monolayer InSe on HfN(100)
functional: ML-r2SCAN+rVV10
unrelaxed W$_{sep}$: 2.21 J m-2

single-layer ZrNCl contacted by TaSe$_2$
functional: ML-r2SCAN+rVV10
unrelaxed W$_{sep}$: 0.23 J m-2

single-layer PbI$_2$ contacted by Cu(100)
functional: ML-r2SCAN+rVV10
unrelaxed W$_{sep}$: 0.48 J m-2

monolayer GaTe on PdTe2
functional: ML-r2SCAN+rVV10
unrelaxed W$_{sep}$: 0.26 J m-2

single-layer PbI$_2$ contacted by W(110)
functional: ML-r2SCAN+rVV10
unrelaxed W$_{sep}$: 2.02 J m-2

monolayer MoTe2 on AuIn2(111)
functional: ML-r2SCAN+rVV10
unrelaxed W$_{sep}$: 0.46 J m-2

single-layer GeS contacted by Td-WTe$_2$
functional: ML-r2SCAN+rVV10
unrelaxed W$_{sep}$: 0.30 J m-2

single-layer TiS$_3$ contacted by Rh(111)
functional: ML-r2SCAN+rVV10
unrelaxed W$_{sep}$: 2.44 J m-2

monolayer α-In2Se3 (tetrahedral In down) on Ru(10-11)
functional: ML-r2SCAN+rVV10
unrelaxed W$_{sep}$: 4.20 J m-2

single-layer WSSe (S side down) contacted by Ti$_3$C$_2$Cl$_2$
functional: ML-r2SCAN+rVV10
unrelaxed W$_{sep}$: 0.29 J m-2

single-layer α-In$_2$Se$_3$ (octahedral In down) contacted by As(0001)
functional: ML-r2SCAN+rVV10
unrelaxed W$_{sep}$: 0.29 J m-2

monolayer Bi2Te3 on As(0001)
functional: ML-r2SCAN+rVV10
unrelaxed W$_{sep}$: 0.28 J m-2

monolayer Bi2Te3 on ZrC(100)
functional: ML-r2SCAN+rVV10
unrelaxed W$_{sep}$: 0.51 J m-2

single-layer BiOCl contacted by ZrTe$_2$
functional: ML-r2SCAN+rVV10
unrelaxed W$_{sep}$: 0.21 J m-2

monolayer WS2 on Cu(100)
functional: ML-r2SCAN+rVV10
unrelaxed W$_{sep}$: 0.95 J m-2

single-layer GeSe contacted by Mo(110)
functional: ML-r2SCAN+rVV10
unrelaxed W$_{sep}$: 4.15 J m-2

single-layer MoSSe (S side down) contacted by Ir(110)
functional: ML-r2SCAN+rVV10
unrelaxed W$_{sep}$: 1.93 J m-2

monolayer MoSe2 on AuIn2(111)
functional: ML-r2SCAN+rVV10
unrelaxed W$_{sep}$: 0.44 J m-2

single-layer GaTe contacted by Pb(111)
functional: ML-r2SCAN+rVV10
unrelaxed W$_{sep}$: 0.33 J m-2

single-layer PdSe$_2$ contacted by Fe(110)
functional: ML-r2SCAN+rVV10
unrelaxed W$_{sep}$: 3.82 J m-2

single-layer MoSi$_2$N$_4$ contacted by Nb$_2$CS$_2$
functional: ML-r2SCAN+rVV10
unrelaxed W$_{sep}$: 0.33 J m-2

single-layer MoSi$_2$N$_4$ contacted by Zn(0001)
functional: ML-r2SCAN+rVV10
unrelaxed W$_{sep}$: 0.37 J m-2

single-layer PdS$_2$ contacted by VN(100)
functional: ML-r2SCAN+rVV10
unrelaxed W$_{sep}$: 0.81 J m-2

single-layer GaTe contacted by Ru(10$\bar{1}$0)
functional: ML-r2SCAN+rVV10
unrelaxed W$_{sep}$: 1.61 J m-2

single-layer ZrS$_3$ contacted by Cu(111)
functional: ML-r2SCAN+rVV10
unrelaxed W$_{sep}$: 1.50 J m-2

monolayer ZrS2 on Ni(100)
functional: ML-r2SCAN+rVV10
unrelaxed W$_{sep}$: 2.08 J m-2

single-layer GaTe contacted by W(110)
functional: ML-r2SCAN+rVV10
unrelaxed W$_{sep}$: 1.35 J m-2

single-layer ZrNCl contacted by HfSiS
functional: ML-r2SCAN+rVV10
unrelaxed W$_{sep}$: 0.24 J m-2

single-layer BiOBr contacted by Cu$_3$Au(111)
functional: ML-r2SCAN+rVV10
unrelaxed W$_{sep}$: 0.41 J m-2

single-layer BiOCl contacted by Tl(0001)
functional: ML-r2SCAN+rVV10
unrelaxed W$_{sep}$: 0.33 J m-2

single-layer SnO contacted by Sb(0001)
functional: ML-r2SCAN+rVV10
unrelaxed W$_{sep}$: 0.24 J m-2

single-layer SnS contacted by NbSe$_2$
functional: ML-r2SCAN+rVV10
unrelaxed W$_{sep}$: 0.40 J m-2